These calculated values have been blurred a little, so none is exact

GaN in #186, gallium-vacancy-assisted migration of gallium-site magnesium, wurtzite, 4- charge state; approximate r²SCAN (remark: The guest and the vacancy have formal charges of one sign, so they may repel, and be kept together only by the definition); migration barrier within the (0 0 1) plane 1.74 eV
SiO2 in #154, interstitial gold diffusion, α-quartz, 1- charge state; approximate r²SCAN; migration energy (E_m) parallel to [0 0 1] 0.86 eV
YOF in R-3m, S migration by the interstitial mechanism, rhombohedral, charge -2; approximate r²SCAN (remark: In r2SCAN a form with the displaced host atom further from the guest, or the host further rearranged, lies up to 0.2 eV below the lowest compact form); migration barrier within the (0 0 1) plane 0.19 eV
SnO2 in #136, interstitial nitrogen diffusion, rutile, 1+ charge state, unpaired electrons: 2; approximate r²SCAN (remark: If the spin changes on the way, to 0 unpaired electrons, the barrier in r2SCAN could be as low as 1.06 eV; If the spin changes on the way, to 0 unpaired electrons, the barrier in HSE06 could be as low as 1.03 eV); migration energy (E_m) parallel to [1 -1 0] 2 eV